# Machine-learning estimates for possibly hypothetical materials (not calculations)

ML-HSE06 + spin-orbit coupling run on GaP/In0.3125Al0.25Ga0.4375As0.25P0.75 on GaAs0.125P0.875(001) (remark: this method failed a lab check) finished: electron barrier from the first layer into the second = -0.16 eV
ML-r2SCAN run on Na₄Mg₃GeB₁₂(001) surface [P-42m, no. 111] finished: surface energy = 0.39 J/m²
ML-HSE06 + spin-orbit coupling run on In0.8125Al0.125Ga0.0625As/Hg0.4375Zn0.25Mg0.3125Se on InP(001) (remark: this method failed a lab check) finished: hole barrier from the first layer into the second = 0.71 eV
ML-r2SCAN run on platinum (Pt) [I4/mmm, no. 139], dilute Ga impurity finished: heat of solution from its element = -1.84 eV
ML-r²SCAN+rVV10 run on InHgBiSeS₃ [P-1, no. 2] finished: shear modulus = 16.5 GPa
ML-r2SCAN run on Fe₄Ni₁₂B [P2₁/m, no. 11] finished: plasma frequency = 3.98 eV
ML-r2SCAN run on Ta₃Sb–AlN(10-10) interface finished: interface energy = 2.31 J/m²
ML-r2SCAN run on VYO4 [P2/c] finished: electronic permittivity by r2SCAN = 5.29
ML-r²SCAN with HSE06's shift run on amorphous Si₀.₄₇Zr₀.₂₃Te₀.₁₈La₀.₁₂O₁.₉₄ (remark: a learned potential made the glass; this method failed a lab check) finished: estimated Tauc gap = 4.63 eV
ML-r²SCAN+rVV10 run on BaPb2Bi2 [I4/mmm], (211) surface finished: surface energy = 0.41 J/m²
ML-r2SCAN run on cesium metaborate (CsBO₂) [R-3c, no. 167] finished: shear modulus = 8.0 GPa
ML-HSE06 + spin-orbit coupling run on Ge–InₓAl₁₋ₓP (x = 0.375) heterointerface, coherently strained to (110)-oriented GaAs (remark: this method failed a lab check) finished: electron barrier from the first layer into the second = 0.07 eV
ML-r2SCAN run on MnRhLa₆(113) surface [P4/mmm, no. 123] finished: work function = 2.79 eV
ML-r2SCAN run on TaPt₆Al [P4/mmm, no. 123] finished: formation energy = -0.76 eV per atom
ML-r2SCAN run on crystalline OsW on amorphous ZrO2 (remark: a learned potential made the glass; this method failed a lab check) finished: effective work function = 4.25 eV
ML-r2SCAN run on Zr₂Rh–CdZnTe₂(001) interface finished: interface energy = 0.07 J/m²
ML-r²SCAN with hybrid band edges run on GaN/a-Ge₀.₇Sn₀.₃O₂ interface (remark: a learned potential made the glass; this method failed a lab check) finished: electron barrier = -0.15 eV
ML-r²SCAN+U run on Cs₂LiMoF₆ [Fm-3m, no. 225] finished: formation energy = -3.02 eV per atom
ML-r²SCAN+rVV10 run on indium monoselenide (InSe) [P6₃/mmc, no. 194], (0001)-oriented surface, from the bulk band edges finished: ionization energy = 5.54 eV
ML-r2SCAN run on (Ga,U)O_x-inserted amorphous SiO₂/HfO₂ (inserted cations: 50% Ga, 50% U) (remark: a learned potential made the glass; this method failed a lab check; the HfO2 is largely crystalline) finished: threshold shift = -0.028 V
ML-r²SCAN+rVV10 with HSE06 band edges run on P6₃/mmc NbSe₂(0001) on a Fm-3m MgO(100) substrate, fit 2 (remark: this method failed a lab check) finished: electron barrier = 5.35 eV
ML-HSE06 run on ordered ZnTe₀.₁₂₅S₀.₈₇₅ [F-43m, no. 216], B(Te) (remark: further charges may be stable) finished: transition level above valence band (0/-1) = 0.59 eV
ML-r2SCAN run on MgSnAsP [I2₁2₁2₁, no. 24] finished: bulk modulus = 58 GPa
ML-r2SCAN run on amorphous Ni₀.₄₃Si₀.₅₇ (remark: a learned potential made the glass) finished: formation energy = -0.16 eV/atom